Estimates from a network trained on simulations (not simulated directly)

Calculations on CaNiS2 (space group P4/mmm, no. 123) with ML-r²SCAN yield an electron effective mass of 0.48 m_e.
Calculations on Cs3SnTe3 (space group C2/c, no. 15) with ML-r2SCAN+rVV10 yield an electron effective mass of 0.80 m_e.
With ML-r2SCAN+U, we obtain for ClOTi (space group Pmmn, no. 59) an electron effective mass of 2.30 m_e.
Calculations on H6HgMnRb2 (space group Fm-3m, no. 225) with ML-r2SCAN+U+rVV10 yield an electron effective mass of 0.61 m_e.
With ML-r2SCAN+U, we obtain for Ca2NiSe6Te (space group P2_1/c, no. 14) an electron effective mass of 0.72 m_e.
Calculations on F4MgNa (space group P2_1/c, no. 14) with ML-r²SCAN yield an electron effective mass of 11.8 m_e.
Calculations on C20H18CaN2O10 (space group P-1, no. 2) with ML-r2SCAN+rVV10 yield an electron effective mass of 9.6 m_e.
With ML-r2SCAN+rVV10, we obtain for At6RhSc2 (space group C2/m, no. 12) an electron effective mass of 1.55 m_e.